Neural-network predictions (not simulated directly).

crystal; method; remark; n-type barrier height [eV]
NbTe2 deposited on Ge(111); ML-r2SCAN with HSE06 band edges; this method failed a lab check; 0.53
Ca2In deposited on β-Ga2O3(100); ML-r2SCAN with HSE06 band edges; this method failed a lab check; 0.14
W5Si3 on Si(001); ML-r2SCAN with HSE06 band edges; this method failed a lab check; 0.59
ZrZn2 on AlN(0001); ML-r2SCAN with HSE06 band edges; this method failed a lab check; 2.36
HfNi2Ga deposited on GaAs(100); ML-r2SCAN with HSE06 band edges; this method failed a lab check; 0.52
WRh3 deposited on AlN(000-1); ML-r2SCAN with HSE06 band edges; this method failed a lab check; 2.64
ErZn12 deposited on 4H-SiC(0001); ML-r2SCAN with HSE06 band edges; "this method failed a lab check; 4f levels left out"; 1.46
PdGa5 deposited on c-BN(001); ML-r2SCAN with HSE06 band edges; this method failed a lab check; 3.22
La3Sn7 on InP(110); ML-r2SCAN with HSE06 band edges; this method failed a lab check; 0.23
V5Si3 deposited on InGaAs2(001); ML-r2SCAN with HSE06 band edges; this method failed a lab check; -0.05
Au2Ga on diamond(110); ML-r2SCAN with HSE06 band edges; this method failed a lab check; 4.08
TaSn2 on Si(110); ML-r2SCAN with HSE06 band edges; this method failed a lab check; 0.53
Y2C deposited on GaN(000-1); ML-r2SCAN with HSE06 band edges; this method failed a lab check; 0.37
YRh deposited on Si(100); ML-r2SCAN with HSE06 band edges; this method failed a lab check; 0.25
ZrRu on InAs(001); ML-r2SCAN with HSE06 band edges; this method failed a lab check; -0.48
ZrRu deposited on InP(110); ML-r2SCAN with HSE06 band edges; this method failed a lab check; 0.26
MoSi2 deposited on Ge(111); ML-r2SCAN with HSE06 band edges; this method failed a lab check; 0.70
Mo3P deposited on c-BN(110); ML-r2SCAN with HSE06 band edges; this method failed a lab check; 3.04
Ta2Ni deposited on CdTe(110); ML-r2SCAN with HSE06 band edges; this method failed a lab check; -0.03
Pt5Ga3 deposited on β-Ga2O3(001); ML-r2SCAN with HSE06 band edges; this method failed a lab check; 1.02
Mg deposited on AlN(000-1); ML-r2SCAN with HSE06 band edges; this method failed a lab check; 1.75
Mg2Au deposited on AlGaN2(0001); ML-r2SCAN with HSE06 band edges; this method failed a lab check; 1.69
Y5Si3 deposited on β-Ga2O3(100); ML-r2SCAN with HSE06 band edges; this method failed a lab check; 0.06
Hf2Pd deposited on GaN(10-10); ML-r2SCAN with HSE06 band edges; this method failed a lab check; 0.63
Mo2B deposited on AlGaN2(10-10); ML-r2SCAN with HSE06 band edges; this method failed a lab check; 1.68
NbH2 on Ge(111); ML-r2SCAN with HSE06 band edges; this method failed a lab check; 0.59
LaPd5 deposited on GaN(000-1); ML-r2SCAN with HSE06 band edges; this method failed a lab check; 2.05
LaSn3 on 6H-SiC(000-1); ML-r2SCAN with HSE06 band edges; this method failed a lab check; 2.27
TiPt3 deposited on Ga2AsSb(001); ML-r2SCAN with HSE06 band edges; this method failed a lab check; 0.18
TiPdGe deposited on c-BN(001); ML-r2SCAN with HSE06 band edges; this method failed a lab check; 3.09
MgCu2 deposited on AlAs(110); ML-r2SCAN with HSE06 band edges; this method failed a lab check; 0.82
ScNi deposited on SiGe(100); ML-r2SCAN with HSE06 band edges; this method failed a lab check; 0.33